Estimates, from a fitted model

Table. ML-estimated coefficient of thermal conductivity [W/(m K)].
Cr-Fe-Bi compound CrFeBi, 5.8
Mn4P2Ce (P4_2/mnm, no. 136), 3.2
K-Na-Cd-Bi compound K0.02Na0.98CdBi, 0.9
Bi2DyBrS4 (P4/mmm, no. 123), 0.65
GeTa2O6F2, 2.9
Rb2Ta4O11 (rubidium tantalum oxide), 2.2
Mg2Ge0.84Si0.16, 4.0
CoTc3I14 (cobalt technetium iodide), 0.70
YBa4TlSe2S4, 0.74
ZnSe0.41Te0.59, 5.7
Co3Si2O6, 4.0
Gd0.5Ho0.5S, 19
selenium monoxide, 3.7
Hf3Ni3As4 (hafnium nickel arsenide), 3.3
RbAg2I3, 0.16
CsRe6Se8Br3, 1.0
As2Te, 1.8
Co3Sb2Te6, 1.8
Cd0.48Sr0.52F2 (cadmium strontium fluoride), 2.1
Bi2NiNdLi3As3, 8.0
C0.95Ge0.05, 390
BaMgSi2O6, 2.5
FeTa2TeBr17, 0.63
Sr0.2Ba0.8CoF4 (strontium barium cobalt fluoride), 1.4
YAgF4 (yttrium silver fluoride), 1.6
Ba3InSb3 (barium indium antimonide), 0.77
AsI0.9O2.1, 3.2
Nd2CdO4 (neodymium cadmium oxide), 2.5
SmMgSi (samarium magnesium silicide), 6.5
AlS4V2, 3.3
CeP2Cl2O8, 2.8
Y2PSe, 27